# Estimates from a network trained on simulations for known or invented materials

formula & symmetry & case & functional & remark & result \\
\hline
TaN (100)/α-In2Se3 monolayer (tetrahedral In down) contact & - & - & ML-r2SCAN+rVV10 with HSE06 band edges & this method failed a lab check & Schottky barrier Φ_n 0.15 eV \\
ZnPd6In & I4mm & (114) face & ML-r²SCAN & - & energy of hydrogen adsorption with the regularized-restored SCAN (r²SCAN) functional -0.61 eV \\
CaHCl (001) [P4/nmm] on top of PbS (100) [Fm-3m] & - & - & ML-r2SCAN+rVV10 with HSE06 band edges & - & valence band offset E_v(CaHCl) − E_v(PbS) -2.87 eV \\
Mg3ZnO4 & Pm-3m & substitutional P impurity at the O site, in the growth regime where the defect forms most readily & ML-r2SCAN with HSE06 band edges & further charges may be stable & ΔH_f (E_F = E_VBM + E_g/2) 6.02 eV \\